Estimated by a model fitted to DFT

crystal & symmetry & system & theory & result \\
\hline
HfSiO4 & I41/amd & nearest-neighbor pair of substitutional tellurium on the oxygen sublattice and arsenic at a hafnium site & ML-HSE06 & energy released by the reaction As_Hf(-1) + Te_O(0) → As_Hf–Te_O(-1) 1.42 eV \\
zinc-blende AlAs & F-43m & B on Al's site next to Si on As's site & ML-estimated HSE06 & binding energy when E_F lies at the valence band's top 0.2 eV \\
ZrSiO4 & I41/amd & Be on Zr's site next to Li on Si's site & ML-HSE06 & association energy for Be_Zr(-2) + Li_Si(-1) → Be_Zr–Li_Si(-3) 0.52 eV \\
h-BN & P63/mmc & substitutional Se on the N sublattice beside C at a N site & ML-predicted HSE06 & binding energy (positive if they attract) (C_N(0) + Se_N(+1) → C_N–Se_N(+1)) 0.14 eV \\